Na5Pr4Si4O16F (space group I-4), Na vacancy
functional: ML-r2SCAN with HSE06 band edges
remark: further charges may be stable; 4f levels left out
acceptor level (−1/0) above Ev: 1.32 eV